Formula & Functional & Remark & Result \\
\hline
amorphous Be2Co2O5 gate dielectric on GaN & ML-r2SCAN with hybrid band edges & a learned potential made the glass; this method failed a lab check & conduction band discontinuity ΔEc (positive if higher in Be2Co2O5) 1.38 eV \\
amorphous BaO gate dielectric on 1L WSe2 & ML-r2SCAN with hybrid band edges & a learned potential made the glass; this method failed a lab check & conduction band discontinuity ΔEc (positive if higher in BaO) 2.11 eV \\